Zn5CoIr2Pd15 [No. 166] was studied in ML-DFT-r2SCAN, where its ΔH_f equals -0.20 eV/atom. Within ML-DFT-r2SCAN, Pt3Al2Au2 [I4/mmm] is found to have a ΔH_f of -0.66 eV/atom.